Estimates from a network trained on simulations (not simulated directly):

Compound  Symmetry  Case  Method  Remark  Ionisation energy [eV]
CdSnIrO6  P312  (10-13) surface  ML-r²SCAN  -  6.53
V3KS7  Pmmn, no. 59  (021) face  ML-r²SCAN  -  4.99
SGeP4  Pbam, no. 55  (100) face  ML-r²SCAN  -  5.57
RbSbTe2  I4/mcm, no. 140  (112) face  ML-r²SCAN  -  4.29
Nd2SeO4  I4/mmm, no. 139  (103) face  ML-r²SCAN  4f levels left out  4.61
CsAuS2  R-3m  (10-14) surface  ML-r²SCAN  -  4.77
Cr5AgS8  Cm, no. 8  (010) face  ML-r2SCAN+rVV10  -  5.57
BeDyCsTe3  Cmcm, no. 63  (010) face  ML-r²SCAN  4f levels left out  2.66